Surrogate-model predictions

Q: What does ML-DFT-HSE06 give for vanadium diffusing interstitially in monoclinic zirconium oxide (+2 charge state)?
A: The migration barrier is 2.69 eV.

Q: What does ML-predicted DFT-HSE06 give for I migration by the vacancy mechanism in HfO2 in Pca21 (polar orthorhombic, on O's site, paired with a vacancy of O, charge -1)?
A: The migration barrier is 3.41 eV.

Q: What does estimated DFT-HSE06 give for Br diffusing interstitially in ordered zinc-blende Si₀.₅Ge₀.₅ (+3 charge state)?
A: The migration barrier is 1.83 eV.

Q: What does ML-estimated DFT-r2SCAN give for Y diffusing interstitially in tetragonal strontium titanium oxide (+3 charge state)?
A: The migration barrier is 1.67 eV.

Q: What does surrogate DFT-r2SCAN give for diffusion of the Sc_Zn-V_Zn complex in zinc-blende ZnSe (-1 charge state)?
A: The migration barrier is 1.46 eV.

Q: What does ML-estimated DFT-r2SCAN give for Zr diffusing interstitially in rutile stannic oxide (+3 charge state)?
A: The migration barrier is 1.25 eV.

Task: estimate the ML-predicted DFT-r2SCAN result for Be diffusing interstitially in rhombohedral lithium tantalate (+2 charge state).
Answer: migration barrier 1.22 eV

Task: estimate the surrogate DFT-r2SCAN result for N migration by the interstitial mechanism in CdTe in F-43m (zinc-blende, charge 0).
Answer: migration barrier 0.85 eV

Task: estimate the ML-predicted DFT-HSE06 result for Hf diffusing interstitially in bixbyite yttrium(III) oxide (+2 charge state).
Answer: migration barrier 2.08 eV

Task: estimate the estimated DFT-r2SCAN result for Br migration by the interstitial mechanism in BeO in P63mc (wurtzite, charge +3).
Answer: migration barrier 2.3 eV

Task: estimate the ML-estimated DFT-r2SCAN result for Mn diffusing interstitially in 4H-silicon carbide (+3 charge state).
Answer: migration barrier 2.96 eV

Q: What does ML-predicted DFT-r2SCAN give for W diffusing interstitially in bixbyite indium sesquioxide (+4 charge state)?
A: The migration barrier is 1.9 eV.

Task: estimate the ML-predicted DFT-r2SCAN result for Nb migration by the interstitial mechanism in HfSiO4 in I41/amd (zircon-type, charge +3).
Answer: migration barrier 0.61 eV

Q: What does ML-predicted DFT-r2SCAN give for Re diffusing interstitially in zircon-type ZrSiO₄ (+2 charge state)?
A: The migration barrier is 1.19 eV.

Task: estimate the ML-predicted DFT-r2SCAN result for Br diffusing interstitially in bixbyite scandium(III) oxide (-1 charge state).
Answer: migration barrier 1.69 eV

Task: estimate the ML-estimated DFT-r2SCAN result for Si diffusing interstitially in zinc-blende aluminum arsenide (-2 charge state).
Answer: migration barrier 1.09 eV

Q: What does ML-estimated DFT-r2SCAN give for I migration by the vacancy mechanism in YF3 in Pnma (orthorhombic, on F's site, paired with a vacancy of F, charge +1)?
A: The migration barrier is 2.23 eV.

Q: What does ML-DFT-r2SCAN give for Sn diffusing interstitially in orthorhombic disilicon dinitride oxide (+2 charge state)?
A: The migration barrier is 0.91 eV.

Task: estimate the ML-DFT-HSE06 result for O migration by the vacancy mechanism in AlN in P63mc (wurtzite, on N's site, paired with a vacancy of N, charge 0).
Answer: migration barrier 4.92 eV

Task: estimate the ML-estimated DFT-r2SCAN result for Pd diffusing interstitially in zinc-blende gallium(III) arsenide (+1 charge state).
Answer: migration barrier 0.26 eV

Task: estimate the ML-DFT-r2SCAN result for diffusion of the Sc_Ni-V_Ni complex in fcc nickel.
Answer: migration barrier 1.35 eV

Task: estimate the ML-estimated DFT-r2SCAN result for diffusion of the Cd_Co-V_Co complex in hcp cobalt.
Answer: migration barrier 0.9 eV

Task: estimate the ML-predicted DFT-r2SCAN result for diffusion of the Ge_Mg-V_Mg complex in rock-salt magnesia (neutral).
Answer: migration barrier 2.64 eV

Q: What does ML-DFT-r2SCAN give for diffusion of the Na_Ga-V_Ga complex in zinc-blende gallium(III) phosphide (-5 charge state)?
A: The migration barrier is 2.18 eV.

Task: estimate the estimated DFT-r2SCAN result for diffusion of the K_Al-V_Al complex in θ-aluminium oxide (-5 charge state).
Answer: migration barrier 2.68 eV

Q: What does ML-DFT-r2SCAN give for Al migration by the interstitial mechanism in BN in P63/mmc (hexagonal, charge -1)?
A: The migration barrier is 0.36 eV.

Q: What does ML-predicted DFT-r2SCAN give for Ga diffusing interstitially in wurtzite zinc(II) oxide (+1 charge state)?
A: The migration barrier is 0.82 eV.

Q: What does surrogate DFT-HSE06 give for Cr migration by the interstitial mechanism in Si in Fd-3m (diamond-cubic, charge +1)?
A: The migration barrier is 0.79 eV.

Q: What does surrogate DFT-r2SCAN give for Mg migration by the vacancy mechanism in Nb in Im-3m (bcc, on Nb's site, paired with a vacancy of Nb)?
A: The migration barrier is 0.87 eV.

Task: estimate the surrogate DFT-HSE06 result for diffusion of the Cl_P-V_P complex in zinc-blende indium(III) phosphide (+1 charge state).
Answer: migration barrier 2.3 eV

Task: estimate the surrogate DFT-r2SCAN result for diffusion of the Zr_Ca-V_Ca complex in fluorite-type calcium fluoride (neutral).
Answer: migration barrier 2.79 eV

Q: What does estimated DFT-HSE06 give for Pt migration by the interstitial mechanism in TiO2 in P42/mnm (rutile, charge +4)?
A: The migration barrier is 1.62 eV.